ML estimates for possibly hypothetical materials (not first-principles results).

[ML-HSE06 + SOC] In0.6875Ga0.3125P/InAs0.6875P0.0625Sb0.25 heterojunction, pseudomorphic on GaSb(110) (remark: this method failed a lab check): band offset VBM(In0.6875Ga0.3125P) − VBM(InAs0.6875P0.0625Sb0.25) = -0.42 eV
[ML-HSE06 + SOC] In0.25Ga0.75As0.3125Sb0.6875/In0.25Al0.75As0.1875Sb0.8125 heterojunction, pseudomorphic on In0.5Al0.5Sb(001) (remark: this method failed a lab check): band offset CBM(In0.25Al0.75As0.1875Sb0.8125) − CBM(In0.25Ga0.75As0.3125Sb0.6875) = 0.93 eV
[ML-HSE06 + SOC] In0.375Ga0.625As/gallium arsenide heterojunction, pseudomorphic on AlAs0.75P0.25(001) (remark: this method failed a lab check): band offset CBM(GaAs) − CBM(In0.375Ga0.625As) = 0.34 eV
[ML-DFT (r2SCAN)] CaMgPO3N (Pnma, orthorhombic): ion-clamped dielectric constant = 3.09
[ML-DFT (r2SCAN)] VNi2Rh5 (Fmm2, orthorhombic): formation energy per atom = -0.15 eV/atom
[ML-r²SCAN+rVV10] Rb3Ca6AlBi3P3 (C2/m, monoclinic): conduction-band effective mass = 0.29 m_0
[ML-DFT (r2SCAN)] PtSi3 on amorphous SiO2 (remark: a learned potential made the glass; this method failed a lab check): effective work function of the metal on the dielectric = 4.22 eV
[ML-DFT (r2SCAN)] KBa3Re4O12 (P4/mmm, tetragonal): predicted band gap = 0.00 eV
[ML-hybrid DFT (HSE06)] Mg2Si10GeAs10 (I-4, tetragonal), V(Ge) (remark: further charges may be stable): donor level (+/0) above E_v = 0.30 eV
[ML-DFT (r2SCAN)] InGe3(010) slab (Cmcm, orthorhombic): specific surface energy = 0.55 J m⁻²
[ML-DFT (r2SCAN)] yttrium dodecaboride on a 4H-SiC (000-1) substrate: interfacial energy σ = 1.58 J m⁻²
[ML-DFT (r2SCAN)] ScTiVFeC (P4/mmm, tetragonal): formation energy per atom = -0.29 eV/atom
[ML-r²SCAN with HSE06 band edges] diruthenium phosphide on an indium arsenide (100) substrate (remark: this method failed a lab check): E_c − E_F at the interface = -0.38 eV
[ML-DFT (r2SCAN)] amorphous Al64Si30Y6 oxide (remark: a learned potential made the glass): E_form = -3.10 eV/atom
[ML-DFT (r2SCAN)] Y2ZnSnO6 (I-42m): predicted band gap = 2.90 eV
[ML-r²SCAN+rVV10 with HSE06 band edges] Pnma Nd2S3(101) on Fm-3m CeO2(111), fit 2 (remark: 4f levels left out): band offset VBM(Nd2S3) − VBM(CeO2) = 2.00 eV